Estimates for ideal, clean interfaces

{"compound": "P-62m Pt2Ge(11-21) on P63/mmc Ti(0001)", "method": "ML-predicted r2SCAN+rVV10", "work of separation [J/m²]": 5.08}
{"compound": "R-3c Ni3C (01-12) on a Pnma YAlO3 (110) substrate", "method": "ML-predicted r2SCAN+rVV10", "remark": "this method failed a lab check: work of separation", "work of separation [J/m²]": 1.76}
{"compound": "F-43m CdTe (100) on a F-43m HfPdSn (100) substrate", "method": "ML-predicted r2SCAN+rVV10", "work of separation [J/m²]": 1.85}
{"compound": "Pm-3m YMg (100) on a Fd-3m LuRh2 (110) substrate", "method": "ML-predicted r2SCAN+rVV10", "work of separation [J/m²]": 3.93}
{"compound": "P42/mnm SnO2 (110) on a P21/c GeS2 (001) substrate", "method": "ML-predicted r2SCAN+rVV10", "work of separation [J/m²]": 0.23}
{"compound": "Pnma Ru2Si (001) on a P6/mmm YCu5 (10-10) substrate", "method": "ML-predicted r2SCAN+rVV10", "work of separation [J/m²]": 3.36}
{"compound": "I-42d ZnSnP2 (100) on an I41/a BaWO4 (001) substrate", "method": "ML-predicted r2SCAN+rVV10", "work of separation [J/m²]": 0.41}
{"compound": "P63/mcm Zr5Si3 (0001) on an I222 Ag2BaSnS4 (010) substrate", "method": "ML-predicted r2SCAN+rVV10", "remark": "this method failed a lab check: work of separation", "work of separation [J/m²]": 2.4}
{"compound": "P21/m Zn3Mo2O9(001) on R3m InSe(0001)", "method": "ML-predicted r2SCAN+rVV10", "work of separation [J/m²]": 0.29}
{"compound": "P63mc ZnO (11-20) on a Cmc21 K2Se3 (010) substrate", "method": "ML-predicted r2SCAN+rVV10", "work of separation [J/m²]": 0.82}
{"compound": "P63/mmc NiSb (10-10) on a Pm-3m Ni3Ge (100) substrate", "method": "ML-predicted r2SCAN+rVV10", "work of separation [J/m²]": 2.98}
{"compound": "Ca(111) on HfSiO4(100) (zircon structure)", "method": "ML-predicted r2SCAN+rVV10", "remark": "this method failed a lab check: a work of adhesion's change between two substrates", "work of separation [J/m²]": 1.34}
{"compound": "Pnnm RuAs2 (010) on a F-43m TmNiSb (110) substrate", "method": "ML-predicted r2SCAN+rVV10", "work of separation [J/m²]": 1.92}
{"compound": "P63/mmc AuSn (10-10) on a Fm-3m PbS (111) substrate", "method": "ML-predicted r2SCAN+rVV10", "remark": "this method failed a lab check: work of separation", "work of separation [J/m²]": 0.51}
{"compound": "P4/mmm NbRu (110) on a Pm-3m RuAl (110) substrate", "method": "ML-predicted r2SCAN+rVV10", "work of separation [J/m²]": 5.42}
{"compound": "R-3m Sb (0001) on a P2/c YTaO4 (010) substrate", "method": "ML-predicted r2SCAN+rVV10", "remark": "this method failed a lab check: work of separation", "work of separation [J/m²]": 0.35}
{"compound": "Pm-3m NdHg (110) on a Pnma Ir2Si (100) substrate", "method": "ML-predicted r2SCAN+rVV10", "work of separation [J/m²]": 3.73}
{"compound": "Fm-3m YB12 (110) on a Fm-3m Xe (110) substrate", "method": "ML-predicted r2SCAN+rVV10", "remark": "this method failed a lab check: work of separation", "work of separation [J/m²]": 0.26}
{"compound": "Pnma Cr3C2 (101) on an I-42d CuGaSe2 (101) substrate", "method": "ML-predicted r2SCAN+rVV10", "remark": "this method failed a lab check: work of separation", "work of separation [J/m²]": 2.13}
{"compound": "Al-terminated V2AlC (0001) (211 MAX structure) with a CuZn (110) overlayer", "method": "ML-predicted r2SCAN+rVV10", "remark": "this method has passed no lab check, and failed one on pairs that react", "work of separation [J/m²]": 2.89}
{"compound": "I4/mcm Hf2Si(211) on R-3m TlBiS2(0001)", "method": "ML-predicted r2SCAN+rVV10", "remark": "this method failed a lab check: work of separation", "work of separation [J/m²]": 0.72}
{"compound": "P63mc MoN (11-20) on a Fm-3m Co2FeSi (110) substrate", "method": "ML-predicted r2SCAN+rVV10", "work of separation [J/m²]": 3.78}
{"compound": "R-3m RbSmO2(10-11) on I-42d CdSiAs2(110)", "method": "ML-predicted r2SCAN+rVV10", "work of separation [J/m²]": 0.82}
{"compound": "P6/mmm SrPd5 (0001) on a P21 Te2O5 (001) substrate", "method": "ML-predicted r2SCAN+rVV10", "remark": "this method failed a lab check: work of separation", "work of separation [J/m²]": 1.48}